Learned estimates of DFT results for real and hypothetical materials (not simulated directly).

Calculations on Mg2ZrPd8 in C2/m with ML-r2SCAN meta-GGA yield an atomisation energy per atom of 4.4 eV per atom. Calculations on AcO8Se2Tl in C2/m, No. 12 with ML-r2SCAN meta-GGA yield an atomisation energy per atom of 4.2 eV per atom.